Estimates, from a fitted model

Each compound, then its ML-estimated energy of formation [eV/atom]
Sb2Te1.02S1.98 [#166], -0.25
Mn0.83Ga0.17 intermetallic, -0.13
cobalt tungsten selenide (CoW2Se6), -0.46
Zn5Ni intermetallic, -0.19
Cr3Al intermetallic, -0.15
CuH3SbO5 [#2], -1.2
AsO, -1.0
P8As8O5, -0.56
Te2NiPb, -0.26
iron chromium oxide (Fe0.21Cr1.79O3), -2.3
BaPb(RuO3)2, -1.6
samarium chromium cobalt oxide (SmCr0.04Co0.96O2.982), -2.6
CrPbF4, -2.6
Lu5Ga3, -0.60
cesium tungsten oxide (Cs2WO4) [#62], -2.4
calcium chromium oxide (Ca2CrO5), -2.7